Output of a DFT surrogate

formula	symmetry	case	theory	remark	result
CrCuO4	#2	(001)-oriented surface, from the bulk band edges	ML-DFT-r2SCAN	-	VBM depth below vacuum 7.7 eV
Co82Zr9Ta9 metallic glass (at.%)	-	-	ML-DFT-r2SCAN	a learned potential made the glass	formation energy per atom (E_form) 0.0 eV atom⁻¹
ReBa2LiN4	#11	C_Re defect	ML-DFT-HSE06	further charges may be stable	charge-state transition level (0/-1) referenced to the VBM 1.2 eV
Nb11Tc7O52	P1	-	ML-DFT-r2SCAN	-	static relative permittivity 24
SrWO4(001)/Ga2Se3(010) stack	-	-	ML-r2SCAN+rVV10 with HSE06 band edges	-	valence band discontinuity ΔE_v (positive if higher in SrWO4) -3.3 eV
MoScSbO6	#61	-	ML-r2SCAN+rVV10	-	E_form -2.4 eV atom⁻¹
Be5Se4O	P3m1	at 300 K	ML-DFT-r2SCAN	-	lattice thermal conductivity κ_pure of isotopically pure material 53 W/mK
Ni3Sn4(100)/Ba2BiSbO6(10-14)	-	-	ML-r2SCAN+rVV10	this method failed a lab check	work of interfacial separation 1.5 J/m2
Al2Co2CaB	#123	-	ML-DFT-r2SCAN	-	intraband plasma frequency 3.4 eV
RhTi3S6	R-3	-	ML-DFT-r2SCAN	-	E_form -1.4 eV atom⁻¹
interface of β-Al1.25In0.25Ga0.5O3 with β-(Al0.75In0.25)2O3 on a (001) β-Al1.5Ga0.5O3 substrate	-	-	an ML model of a dielectric-dependent hybrid + spin-orbit coupling	this method failed a lab check	conduction band discontinuity ΔE_c (positive if higher in β-Al1.5In0.5O3) 0.1 eV
Mo12In7PrO48	#1	-	ML-r2SCAN+U	-	modulus of rigidity 21 GPa
amorphous Sb16Zn5Ge8As71	-	-	ML-r2SCAN with HSE06's shift	a learned potential made the glass; this method failed a lab check	predicted Tauc optical gap 0.7 eV
interface between amorphous BeCaO2 and SiGe	-	-	ML-r2SCAN with hybrid band edges	a learned potential made the glass; this method failed a lab check	conduction band discontinuity ΔE_c (positive if higher in BeCaO2) 2.3 eV
ZnCN2	I-42d	-	ML-r2SCAN+rVV10	-	E_form -0.2 eV atom⁻¹
LuLiCl4	#60	at a temperature of 300 K	ML-r2SCAN+rVV10	-	lattice thermal conductivity κ_pure of isotopically pure material 1.1 W/mK